Surrogate-model predictions

Formula & Space group & Case & Method & Migration barrier [eV] \\
\hline
Al2O3 & C2/m & C migration by the vacancy mechanism, θ-phase, on O's site, paired with a vacancy of O, charge +2 & ML-r2SCAN meta-GGA & 2.62 \\
4H-silicon carbide & - & Co$_{i}$ migration, q=0 & ML-predicted HSE06 hybrid DFT & 1.34 \\
hexagonal lanthana & - & vacancy-assisted diffusion of substitutional C on O sites, q=+2 & estimated r2SCAN meta-GGA & 0.91 \\
wurtzite zinc oxide & - & N$_{i}$ migration, q=+3 & ML-estimated HSE06 hybrid DFT & 1.43 \\
monoclinic zirconium dioxide & - & Cr$_{i}$ migration, q=0 & estimated r2SCAN meta-GGA & 2.44 \\
diamond-cubic carbon & - & interstitial vanadium diffusion, q=+2 & ML-estimated r2SCAN meta-GGA & 2.45 \\
In2O3 & Ia-3 & N migration by the interstitial mechanism, bixbyite, charge -1 & surrogate r2SCAN meta-GGA & 1.73 \\
ordered zinc-blende InGaAs$_{2}$ & - & Nb$_{i}$ migration, q=+2 & ML-estimated HSE06 hybrid DFT & 1.25 \\